Estimated by a model fitted to DFT

## baddeleyite-type hafnium(IV) oxide, pair made of a Lu-on-Hf substitution and a N-on-O substitution
surrogate DFT-HSE06 results
binding energy of the complex (isolated defects minus complex) for Lu_Hf (q = -1) + N_O (q = +5) ⇌ (Lu_Hf–N_O) (q = +4): 1.4 eV

## 4H-SiC (P63mc), Mn on C's site next to interstitial C
estimated DFT-HSE06 results
binding energy of the complex (isolated defects minus complex) for Mn_C (q = +1) + Cᵢ (q = +2) ⇌ (Mn_C–Cᵢ) (q = +3): 0.8 eV